Estimates for ideal, clean interfaces

surrogate r2SCAN+rVV10 run on tetragonal TiH2(101) on top of monoclinic CuAl(10-1) finished: work of separation = 1.88 J/m2
surrogate r2SCAN+rVV10 run on tetragonal Ta2Ni(211) on top of tetragonal Sn(101) finished: work of separation = 3.23 J/m2
surrogate r2SCAN+rVV10 run on Pb(111) on Ca-ended CaSnO3(010) (orthorhombic perovskite structure) (remark: this method failed a lab check: a work of adhesion's change between two substrates) finished: work of separation = 0.53 J/m2
surrogate r2SCAN+rVV10 run on orthorhombic Ag5SbS4(110) on top of rhombohedral KLaTe2(01-12) finished: work of separation = 1.03 J/m2
surrogate r2SCAN+rVV10 run on orthorhombic Ru5Si3(100) on top of rhombohedral KLaTe2(0001) (remark: this method failed a lab check: work of separation) finished: work of separation = 0.52 J/m2
surrogate r2SCAN+rVV10 run on cubic ScRh3(100) on top of cubic TbZn(100) finished: work of separation = 4.57 J/m2
surrogate r2SCAN+rVV10 run on Sr(001)–Mo-terminated Mo3Si(001) interface (remark: this method has passed no lab check, and failed one on pairs that react) finished: work of separation = 1.75 J/m2
surrogate r2SCAN+rVV10 run on cubic ScPt(110) on top of hexagonal BaAgSb(11-20) (remark: this method failed a lab check: work of separation) finished: work of separation = 1.4 J/m2
surrogate r2SCAN+rVV10 run on cubic TbZn(111) on top of cubic LiI(111) (remark: this method failed a lab check: work of separation) finished: work of separation = 0.99 J/m2
surrogate r2SCAN+rVV10 run on cubic LaNi2(100) on top of hexagonal CdSe(11-20) (remark: this method failed a lab check: work of separation) finished: work of separation = 2.11 J/m2
surrogate r2SCAN+rVV10 run on P42/mnm SnO2(100) on Fm-3m BaS(100) finished: work of separation = 0.72 J/m2
surrogate r2SCAN+rVV10 run on TiAl(101)–BaO-terminated BaTiO3(001) interface (remark: this method failed a lab check: a work of adhesion's change between two substrates) finished: work of separation = 0.63 J/m2
surrogate r2SCAN+rVV10 run on cubic HfRu(100) on top of hexagonal Mg(0001) finished: work of separation = 3.43 J/m2
surrogate r2SCAN+rVV10 run on orthorhombic CrB4(100) on top of hexagonal TiB2(10-11) finished: work of separation = 4.29 J/m2
surrogate r2SCAN+rVV10 run on monoclinic Pd7Se2(001) on top of tetragonal MoO2(001) finished: work of separation = 1.53 J/m2
surrogate r2SCAN+rVV10 run on Mo(110)–InTaO4(−111) interface (remark: this method failed a lab check: a work of adhesion's change between two substrates) finished: work of separation = 2.04 J/m2
surrogate r2SCAN+rVV10 run on Ag(001)–CoSi2(110) interface (remark: this method has passed no lab check, and failed one on pairs that react) finished: work of separation = 2.28 J/m2
surrogate r2SCAN+rVV10 run on cubic TiTc(100) on top of trigonal SrMg2N2(0001) (remark: this method failed a lab check: work of separation) finished: work of separation = 2.16 J/m2
surrogate r2SCAN+rVV10 run on hexagonal Sr(10-11) on top of tetragonal Pb2ZrTiO6(110) [perovskite (100)] (remark: this method failed a lab check: work of separation) finished: work of separation = 2.06 J/m2
surrogate r2SCAN+rVV10 run on cubic HoS(100) on top of TaN(10-11) [P-62m] finished: work of separation = 1.94 J/m2
surrogate r2SCAN+rVV10 run on orthorhombic Nb2C(100) on top of hexagonal AgAlO2(11-20) (remark: this method failed a lab check: work of separation) finished: work of separation = 3.13 J/m2
surrogate r2SCAN+rVV10 run on trigonal Ni2In3(10-10) on top of hexagonal AlB2(0001) finished: work of separation = 2.78 J/m2
surrogate r2SCAN+rVV10 run on cubic V3Sb(110) on top of SiO2(100) [P4_12_12] (remark: this method failed a lab check: work of separation) finished: work of separation = 3.56 J/m2
surrogate r2SCAN+rVV10 run on tetragonal MoO2(101) on top of tetragonal RuO2(100) finished: work of separation = 1.82 J/m2
surrogate r2SCAN+rVV10 run on trigonal SnS2(0001) on top of rhombohedral RbHoSe2(0001) finished: work of separation = 0.3 J/m2
surrogate r2SCAN+rVV10 run on CuZn(110) on Y2Si2O7(111) (thortveitite structure) (remark: this method failed a lab check: a work of adhesion's change between two substrates) finished: work of separation = 0.76 J/m2
surrogate r2SCAN+rVV10 run on rhombohedral BiAlO3(11-20) on top of orthorhombic CaTiO3(001) finished: work of separation = 2.75 J/m2
surrogate r2SCAN+rVV10 run on orthorhombic Pd2B(101) on top of orthorhombic Cu3Al(100) finished: work of separation = 2.87 J/m2
surrogate r2SCAN+rVV10 run on P4/nmm SrHCl(001) on P-3m1 MgBe2N2(10-11) finished: work of separation = 0.25 J/m2
surrogate r2SCAN+rVV10 run on Fm-3m Co2MnAl(100) on I4/mmm Sr2TiO4(001) (remark: this method failed a lab check: work of separation) finished: work of separation = 1.72 J/m2
surrogate r2SCAN+rVV10 run on Fm-3m Co2FeAl(111) on Pnma PdSi(101) finished: work of separation = 4.07 J/m2
surrogate r2SCAN+rVV10 run on orthorhombic CoGe2(110) on top of hexagonal TaB2(0001) finished: work of separation = 4.49 J/m2